Rough figures, taken from calculations and perturbed at random.

With the approximate DFT-r2SCAN functional, the grain boundary segregation energy per defect for a Σ5(310) grain boundary in W with Cl in hole 1 and S for its roomy atom, in a 2-fold cell works out to about -2.58 eV.
With approximate LDA (VASP, on a learned potential's structure, mesh ang: 32), the grain boundary segregation energy per defect for the Ir Σ7(123) GB with P and C interstitials at sites 2 and 3 respectively is -0.84 eV.
Approximate r²SCAN (VASP) predicts the grain boundary segregation energy per defect for a Σ27(115) grain boundary in Co with substitutional Si at the tight site to be about -0.4 eV.
The table lists the approximate r²SCAN (Ansatz, on a learned potential's structure, coarse mesh) grain boundary segregation energy per defect for the Σ5(210) CSL boundary of Cu (cell enlarged 2-fold) hosting C in interstitial cavity 1 as -0.99 eV.
In this work, the grain boundary segregation energy per defect for a Σ3(112) grain boundary in Mo with O for its roomy atom, in a 2-fold cell at the approximate r²SCAN (Ansatz, on a learned potential's structure, grain ang: 15, mesh ang: 48, relaxed ang: 10) level is about -0.07 eV.
Next is a Σ19(116) grain boundary in W with Cl for its roomy atom, where approximate HSE06 (Ansatz, on a learned potential's structure, coarse mesh) puts the grain boundary segregation energy per defect at about -3.56 eV.
The short answer is that the approximate r²SCAN (VASP, on a learned potential's structure, cutoff ev: 450, mesh ang: 32) grain boundary segregation energy per defect for a Σ3(112) grain boundary in Cu with S in hole 1 and O for its tight atom is -0.5 eV.
